Estimates, from a fitted model

For each compound: ML-estimated lattice constant a [Å]; ML-estimated hardness [GPa]; ML-estimated Debye temperature [K]; ML-estimated average atomic volume [Å³]; ML-estimated melting point [kelvins]
hexagonal Nb0.762B1.7O0.3 (P6/mmm): 3.481 22.4 748 9.02 2620
hexagonal FePRu (P-62m): 6.169 8.6 436 11.94 1583
cubic Ag6PO5Br (F-43m): 9.10 1.64 191 15.74 1018
hexagonal Ba3CaV2O9 (P6_3/mmc): 6.012 4.94 374 15.65 1894
hexagonal Y5Ge1.11Sb1.89 (P6_3/mcm): 9.16 4.49 271 26.5 2147
Mg2Cu3P (P63/mmc): 5.211 6.0 395 14.25 1195
cubic TmHgPd2 (Fm-3m): 6.37 2.44 199 18.29 1517
cubic TmYb (Pm-3m): 4.527 0.355 131 36.6 1250